# A fitted model's guesses (not calculations)

crystal, theory, remark, mean coordination number
non-crystalline Si₄₇N₂₃H₃₀ (2.555 g/cm3), ML-r2SCAN+rVV10, a learned potential made the glass; the potential biases the coordination, 4